A fitted model's guesses for real and hypothetical materials (not first-principles results)

an ML model of a learned potential run on amorphous Y0.47Si0.34Ta0.11Ti0.08Ox finished: density = 4.53 g cm⁻³
ML-DFT-r2SCAN run on CdRhO4 (C2/m) (remark: without LO-TO splitting) finished: highest-frequency Γ mode without LO–TO splitting = 754 1/cm
ML-DFT-r2SCAN run on Ta2F5 (Im-3m) finished: m_h* = 5.6 mₑ
ML-RPBE run on Sc3ZrPtN3 (Pm-3m), (100) surface finished: CO adsorption energy using the revised PBE functional of Hammer, Hansen and Nørskov = -1.72 eV
ML-DFT-r2SCAN run on InAl2N3 (Cc) finished: high-frequency relative permittivity = 5.03
ML-DFT-r2SCAN run on Zr2Ta4Ga3C3 (C2/c), (111) surface finished: E_ad of N using r²SCAN = -2.25 eV
ML-DFT-r2SCAN run on MgPdRa (P21/c) finished: E_f = -0.43 eV/atom
ML-r2SCAN+rVV10 run on fluorite-type PtIn2(111) with a hexagonal PbI2(0001) [4H polytype] overlayer (remark: this method failed a lab check) finished: W_sep = 0.35 J m-2
ML-DFT-HSE06 run on PtP2S2 (P63/mmc) finished: predicted band gap E_g = 1.12 eV
ML-DFT-HSE06 run on KDyO2 (R-3m), interstitial O (remark: further charges may be stable; 4f levels left out) finished: donor level (+/0) above E_v = 0.75 eV
ML-DFT-HSE06 run on Ga2Se3 (Cc), manganese incorporated on the gallium sublattice (MnGa) (remark: further charges may be stable) finished: acceptor level (0/-) above E_v = 0.29 eV
ML-DFT-r2SCAN run on ZrCa2F8 (C2) finished: m_h* = 10.5 mₑ
ML-r2SCAN+rVV10 run on amorphous Ba17.6Bi12.1W6.3Te3.1O60.9 (remark: a learned potential made the glass) finished: density = 6.39 g cm⁻³
ML-DFT-r2SCAN run on MgNiSb3 (R-3) finished: predicted band gap E_g = 0.00 eV
ML-r2SCAN+rVV10 run on amorphous Fe61Ba22Ga17 oxynitride with 42% N (remark: a learned potential made the glass) finished: energy of formation from the elements = -1.46 eV/atom
ML-r2SCAN+rVV10 with HSE06 band edges run on La(001)/corundum-type Al2O3(01−12) interface finished: electron Schottky barrier = 3.02 eV